Machine-learning estimates, not calculations

wurtzite GaN, interstitial Mn atom adjacent to one Sn atom in place of a host Ga atom by ML-HSE06 -> binding energy (positive if they attract) (Sn_Ga(+1) + Mn_i(+3) → Sn_Ga–Mn_i(+4)) -1.74 eV
wurtzite AlN (space group P63mc), nearest-neighbour pair of Cd at a site normally held by Al and Zr substituting for Al by ML-predicted HSE06 -> binding energy with pair and constituents neutral 4.33 eV
hexagonal La2O3, Cl on O's site next to Ge on La's site by ML-estimated HSE06 -> binding energy of the pair in charge state 0 0.96 eV
C-type Sc2O3, Re on Sc's site next to Se on O's site by ML-predicted HSE06 -> binding energy (positive if they attract) (between neutral defects) 0.81 eV
rhombohedral perovskite LaAlO3, In on the Al sublattice and Ge at a site normally held by Al side by side by ML-estimated HSE06 -> complex binding energy, Ge_Al(+1) + In_Al(+1) → Ge_Al–In_Al(+2) -0.08 eV
zinc-blende SiGe, single B atom replacing Si and the N interstitial side by side, an ordered alloy by surrogate HSE06 -> binding energy with the Fermi level at the valence band's top 0.94 eV
zinc-blende GaAs, complex of scandium replacing a gallium atom and a carbon interstitial by ML-predicted HSE06 -> binding energy associated with Sc_Ga(0) + C_i(+2) → Sc_Ga–C_i(+2) 0.34 eV
monoclinic HfO2, Mo on Hf's site next to P on O's site by estimated HSE06 -> binding energy (positive if they attract) (Mo_Hf(+2) + P_O(+3) → Mo_Hf–P_O(+5)) -0.69 eV
zinc-blende BAs, pair made of an interstitial vanadium atom and an interstitial H atom by ML-HSE06 -> binding energy of the complex (neutral defects, isolated defects minus complex) 2.07 eV
3C-SiC, N replacing a C atom beside Al substituting for Si by ML-predicted HSE06 -> binding energy evaluated at the valence band's top 0.71 eV
2H-WSe2 (space group P63/mmc), Mo substituting for W paired with Re replacing a W atom by estimated HSE06 -> binding energy, neutral complex from neutral partners -0.12 eV
β-Ga2O3 (space group C2/m), Y_Ga-V_Ga complex by surrogate HSE06 -> defect-pair binding energy for Y_Ga(0) + v_Ga(0) → Y_Ga–v_Ga(0) 0.61 eV